CoSi2 (111)/ZrS3 monolayer contact / ML-r2SCAN+rVV10 with HSE06 band edges (remark: this method failed a lab check) / n-type barrier height 0.39 eV
NiSi2 (110)/GaSe monolayer contact / ML-r2SCAN+rVV10 with HSE06 band edges (remark: this method failed a lab check) / n-type barrier height 1.31 eV
Ir (110)/BiOBr monolayer contact / ML-r2SCAN+rVV10 with HSE06 band edges (remark: this method failed a lab check) / n-type barrier height -0.42 eV
VN (100)/antimonene monolayer contact / ML-r2SCAN+rVV10 with HSE06 band edges (remark: this method failed a lab check) / n-type barrier height 0.44 eV
monolayer SnO on Zr(0001) / ML-r2SCAN+rVV10 with HSE06 band edges (remark: this method failed a lab check) / n-type barrier height 1.61 eV
Td-MoTe2/WSi2N4 monolayer contact / ML-r2SCAN+rVV10 with HSE06 band edges (remark: this method failed a lab check) / n-type barrier height 1.68 eV
Au (111)/HfSe2 monolayer contact / ML-r2SCAN+rVV10 with HSE06 band edges (remark: this method failed a lab check) / n-type barrier height 0.25 eV
Td-WTe2/Sb2Te3 monolayer contact / ML-r2SCAN+rVV10 with HSE06 band edges (remark: this method failed a lab check) / n-type barrier height 0.29 eV
Cu3Au (111)/WSi2N4 monolayer contact / ML-r2SCAN+rVV10 with HSE06 band edges (remark: this method failed a lab check) / n-type barrier height 1.38 eV
Cu (111)/WSSe monolayer (Se side down) contact / ML-r2SCAN+rVV10 with HSE06 band edges (remark: this method failed a lab check) / n-type barrier height 0.80 eV
Pd (100)/ZrNCl monolayer contact / ML-r2SCAN+rVV10 with HSE06 band edges (remark: this method failed a lab check) / n-type barrier height 0.20 eV
monolayer GaS on Fe(110) / ML-r2SCAN+rVV10 with HSE06 band edges (remark: this method failed a lab check) / n-type barrier height 0.74 eV
ZrSiTe/GaTe monolayer contact / ML-r2SCAN+rVV10 with HSE06 band edges (remark: this method failed a lab check) / n-type barrier height 1.35 eV
Pt (100)/HfSe2 monolayer contact / ML-r2SCAN+rVV10 with HSE06 band edges (remark: this method failed a lab check) / n-type barrier height 0.49 eV
ZrTe2/ZrSe3 monolayer contact / ML-r2SCAN+rVV10 with HSE06 band edges (remark: this method failed a lab check) / n-type barrier height 0.45 eV
monolayer MoSSe (Se side down) on NbS2 / ML-r2SCAN+rVV10 with HSE06 band edges (remark: this method failed a lab check) / n-type barrier height 1.84 eV
AuAl2 (111)/ZrS2 monolayer contact / ML-r2SCAN+rVV10 with HSE06 band edges (remark: this method failed a lab check) / n-type barrier height 0.36 eV
Al (111)/PdSe2 monolayer contact / ML-r2SCAN+rVV10 with HSE06 band edges (remark: this method failed a lab check) / n-type barrier height 0.93 eV
TiC (100)/InSe monolayer contact / ML-r2SCAN+rVV10 with HSE06 band edges (remark: this method failed a lab check) / n-type barrier height 0.49 eV
Nb2CS2/WSSe monolayer (S side down) contact / ML-r2SCAN+rVV10 with HSE06 band edges (remark: this method failed a lab check) / n-type barrier height 1.51 eV
monolayer GeS on Ti2CCl2 / ML-r2SCAN+rVV10 with HSE06 band edges (remark: this method failed a lab check) / n-type barrier height 1.59 eV
RuAl (110)/InSe monolayer contact / ML-r2SCAN+rVV10 with HSE06 band edges (remark: this method failed a lab check) / n-type barrier height 0.84 eV
Os (0001)/GeSe monolayer contact / ML-r2SCAN+rVV10 with HSE06 band edges (remark: this method failed a lab check) / n-type barrier height 0.86 eV
monolayer PbI2 on Cu3Au(111) / ML-r2SCAN+rVV10 with HSE06 band edges (remark: this method failed a lab check) / n-type barrier height 0.00 eV
Ni (100)/ZrSe2 monolayer contact / ML-r2SCAN+rVV10 with HSE06 band edges (remark: this method failed a lab check) / n-type barrier height 0.32 eV
As (0001)/PtTe2 monolayer contact / ML-r2SCAN+rVV10 with HSE06 band edges (remark: this method failed a lab check) / n-type barrier height 0.44 eV
Y (0001)/ZrS2 monolayer contact / ML-r2SCAN+rVV10 with HSE06 band edges (remark: this method failed a lab check) / n-type barrier height 0.44 eV
monolayer MoTe2 on Rh(110) / ML-r2SCAN+rVV10 with HSE06 band edges (remark: this method failed a lab check) / n-type barrier height 0.76 eV
Ti3C2Cl2/SnS monolayer contact / ML-r2SCAN+rVV10 with HSE06 band edges (remark: this method failed a lab check) / n-type barrier height 1.63 eV
NbSe2/ZrNCl monolayer contact / ML-r2SCAN+rVV10 with HSE06 band edges (remark: this method failed a lab check) / n-type barrier height 1.13 eV
Cu3Au (111)/GaSe monolayer contact / ML-r2SCAN+rVV10 with HSE06 band edges (remark: this method failed a lab check) / n-type barrier height 0.77 eV
ZrN (100)/PtTe2 monolayer contact / ML-r2SCAN+rVV10 with HSE06 band edges (remark: this method failed a lab check) / n-type barrier height 0.60 eV